Surrogate-model predictions

Pm-3m TiRe(110) on P63mc BeO(10-10) by ML-predicted r2SCAN+rVV10 (remark: this method failed a lab check: work of separation) → work per unit area to separate the interface into two free surfaces 1.75 J m-2
ZrMo₂(100)/Ni₃Sn₄(001) interface by ML-predicted r2SCAN+rVV10 → work per unit area to separate the interface into two free surfaces 3.27 J m-2
CuInO₂(01-12)/Y₂Si₂O₇(110) interface by ML-predicted r2SCAN+rVV10 → work per unit area to separate the interface into two free surfaces 1.14 J m-2
HfB₂(0001)/Ta₂N(10-10) interface by ML-predicted r2SCAN+rVV10 → work per unit area to separate the interface into two free surfaces 4.53 J m-2
Sb₂AsS₂(20-1)/CaNb₂O₄(010) interface by ML-predicted r2SCAN+rVV10 → work per unit area to separate the interface into two free surfaces 0.92 J m-2
PtIn₂(110)/CaTiO₃(100) interface by ML-predicted r2SCAN+rVV10 (remark: this method failed a lab check: work of separation) → work per unit area to separate the interface into two free surfaces 0.73 J m-2
CuAu(110)/TiAl₃(101) interface by ML-predicted r2SCAN+rVV10 → work per unit area to separate the interface into two free surfaces 3.25 J m-2
MnPd(101)/Pd(100) interface by ML-predicted r2SCAN+rVV10 → work per unit area to separate the interface into two free surfaces 3.89 J m-2
Ni(001)/Hf-ended HfB₂(0001) stack by ML-predicted r2SCAN+rVV10 (remark: this method has passed no lab check, and failed one on pairs that react) → reversible work per unit area to separate the interface into two free surfaces 5.41 J m-2
Fm-3m Pd(100) on Pa-3 RuTe2(100) by ML-predicted r2SCAN+rVV10 (remark: this method failed a lab check: work of separation) → work per unit area to separate the interface into two free surfaces 2.45 J m-2
P-3m1 CaZn2As2(10-11) on Fm-3m CaS(100) by ML-predicted r2SCAN+rVV10 → work per unit area to separate the interface into two free surfaces 0.85 J m-2
ScGe₂(010)/Mg(10-10) interface by ML-predicted r2SCAN+rVV10 → work per unit area to separate the interface into two free surfaces 1.87 J m-2
Os(0001)/RbLaO₂(0001) interface by ML-predicted r2SCAN+rVV10 (remark: this method failed a lab check: work of separation) → work per unit area to separate the interface into two free surfaces 0.57 J m-2
YbIn(110)/LaZn(110) interface by ML-predicted r2SCAN+rVV10 → work per unit area to separate the interface into two free surfaces 2.02 J m-2
ZrGe₂(010)/ThRh₃(110) interface by ML-predicted r2SCAN+rVV10 → work per unit area to separate the interface into two free surfaces 4.1 J m-2
P42/mnm MgSb2O6(100) on Fm-3m BaSe(100) by ML-predicted r2SCAN+rVV10 → work per unit area to separate the interface into two free surfaces 0.79 J m-2
CrB(111)/BaZnOS(010) interface by ML-predicted r2SCAN+rVV10 (remark: this method failed a lab check: work of separation) → work per unit area to separate the interface into two free surfaces 0.93 J m-2
ScS(100)/PtSn(10-10) interface by ML-predicted r2SCAN+rVV10 → work per unit area to separate the interface into two free surfaces 1.11 J m-2
Pt₃Sn(111)/MgF₂(100) stack by ML-predicted r2SCAN+rVV10 (remark: this method failed a lab check: a work of adhesion's change between two substrates) → reversible work per unit area to separate the interface into two free surfaces 0.41 J m-2
MgBr₂(0001)/LiC(101) interface by ML-predicted r2SCAN+rVV10 → work per unit area to separate the interface into two free surfaces 0.21 J m-2
Co₂MnGa(110)/bcc W(111) interface by ML-predicted r2SCAN+rVV10 → work per unit area to separate the interface into two free surfaces 4.87 J m-2
AlB₂(10-12)/BaZrN₂(001) interface by ML-predicted r2SCAN+rVV10 (remark: this method failed a lab check: work of separation) → work per unit area to separate the interface into two free surfaces 1.4 J m-2
Ca₂Si(001)/SbI₃(10-11) interface by ML-predicted r2SCAN+rVV10 → work per unit area to separate the interface into two free surfaces 1.3 J m-2
Zr₅Si₃(10-10)/InSb(110) interface by ML-predicted r2SCAN+rVV10 (remark: this method failed a lab check: work of separation) → work per unit area to separate the interface into two free surfaces 2.03 J m-2
ScAl₃(111)/Ni₂In₃(0001) interface by ML-predicted r2SCAN+rVV10 → work per unit area to separate the interface into two free surfaces 1.83 J m-2
SiO₂(100) (I-42d)/ScAlO₃(100) interface by ML-predicted r2SCAN+rVV10 → work per unit area to separate the interface into two free surfaces 3.25 J m-2
YB₁₂(110)/Li₂Te(110) interface by ML-predicted r2SCAN+rVV10 (remark: this method failed a lab check: work of separation) → work per unit area to separate the interface into two free surfaces 1.03 J m-2
Al(111)/Nb₅Se₄(100) interface by ML-predicted r2SCAN+rVV10 → work per unit area to separate the interface into two free surfaces 0.62 J m-2
Fm-3m NaF(100) on R-3m KLaO2(10-14) by ML-predicted r2SCAN+rVV10 → work per unit area to separate the interface into two free surfaces 0.41 J m-2
Im-3m Na(110) on F-43m Li2AgSb(110) by ML-predicted r2SCAN+rVV10 (remark: this method failed a lab check: work of separation) → work per unit area to separate the interface into two free surfaces 0.73 J m-2
Sr(10-11)/TiSi₂(001) (Cmcm) interface by ML-predicted r2SCAN+rVV10 → work per unit area to separate the interface into two free surfaces 1.53 J m-2
Ti₃AlC(110)/SrAgP(10-10) interface by ML-predicted r2SCAN+rVV10 (remark: this method failed a lab check: work of separation) → work per unit area to separate the interface into two free surfaces 2.17 J m-2